These calculated values have been blurred a little, so none is exact

approximate HSE06 predicts that Mg_i in the +2 charge state in α-quartz SiO2 has a long-range migration barrier (along [0 0 1]) of 0.41 eV.

approximate DFT (r2SCAN) gives vanadium diffusing interstitially in polar orthorhombic HfO2 [Pca2_1] (+2 charge state, unpaired electrons: 3) (remark: r2SCAN's barrier changed by +0.32 eV from the smaller supercell to the larger, so it may not be converged in the cell's size) a migration barrier (along [0 0 1]) of 3.03 eV.

approximate HSE06 gives Zn atom at an interstitial site with charge +2 in SiGe (ordered zinc-blende) a hopping barrier for long-range diffusion (in all three dimensions) of 0.42 eV.